Estimated by a model fitted to DFT

monoclinic ZrO2, interstitial Zn atom [+2] | estimated r2SCAN | migration enthalpy 2.18 eV
MgO, Mn on interstitial sites in charge state +1, rock-salt | estimated r2SCAN | hopping barrier for long-range diffusion 0.39 eV
ZnTe [F-43m], interstitial Au diffusion, zinc-blende, charge -1 | ML-estimated r2SCAN | migration barrier 0.76 eV
zircon, ZrSiO4, Hf_int, q = +4 | ML-estimated r2SCAN | activation energy for migration 1.13 eV
ZnSe [F-43m], migration of interstitial germanium, zinc-blende, charge +2 | surrogate HSE06 | migration barrier 0.81 eV
bixbyite Sc2O3, Mn interstitial [+2] | ML-predicted r2SCAN | long-range migration barrier 1.12 eV
C [Fd-3m], Ti migration by the interstitial mechanism, diamond-cubic, charge +4 | ML-predicted HSE06 | activation energy for migration 2.3 eV
BN, 0 state of Pd on interstitial sites, zinc-blende | surrogate r2SCAN | migration energy 1.31 eV
BAs, Sb_i(+3), zinc-blende | surrogate r2SCAN | hopping barrier for long-range diffusion 2.58 eV
polar orthorhombic HfO2, interstitial N atoms [-1] | surrogate HSE06 | hopping barrier for long-range diffusion 1.03 eV
silicon, diffusing Br interstitials carrying total charge -1 | ML-estimated r2SCAN | diffusion barrier 1.07 eV
ZnS [F-43m], +1 state of I substituting S and migrating via a S vacancy, zinc-blende | surrogate HSE06 | diffusion barrier 2.84 eV
Al2O3, Fe interstitial [+4], corundum | ML-estimated HSE06 | migration barrier 4.06 eV
garnet Y3Al5O12, interstitial Mo atoms in the +4 charge state | estimated r2SCAN | hopping barrier for long-range diffusion 1.48 eV
LiTaO3 [R3c], vanadium migration by the interstitial mechanism, rhombohedral, charge +1 | ML-predicted r2SCAN | migration barrier 1.63 eV
SiC [P63mc], Ru_Si–V_Si complex [+1], 4H | ML-predicted r2SCAN | migration energy 5.06 eV
YOF [R-3m], Au migration by the interstitial mechanism, rhombohedral, charge +1 | estimated r2SCAN | migration barrier 1.35 eV
LaAlO3, Pd interstitial, q = +4, rhombohedral | estimated r2SCAN | migration barrier 3.08 eV
orthorhombic Si2N2O, interstitially diffusing Ta with charge +1 | ML-estimated HSE06 | migration energy 0.9 eV
SnO2 [P42/mnm], C interstitial in the +2 charge state, rutile | ML-HSE06 | migration barrier 1.43 eV
titanium(IV) oxide (TiO2) [I41/amd], diffusion of interstitial vanadium, anatase, q = +3 | ML-r²SCAN | migration barrier 1.25 eV
AlAs [F-43m], Be migration by the interstitial mechanism, zinc-blende, charge +2 | surrogate HSE06 | migration barrier 0.5 eV
GaSb [F-43m], mobile interstitial Co in the +3 charge state, zinc-blende | ML-predicted HSE06 | diffusion barrier 0.92 eV
Pt [Fm-3m], Ga migration by the vacancy mechanism, fcc, on Pt's site, paired with a vacancy of Pt | surrogate r2SCAN | migration enthalpy 1.25 eV